{"compound": "Cs₄Th₄Cd₃HgP₄Se₈", "space_group": "Cmcm", "method": "ML-DD-r2SCANH with spin-orbit coupling", "smallest vertical gap relative to the band gap Eg, both from DD-r2SCANH [eV]": 0.026}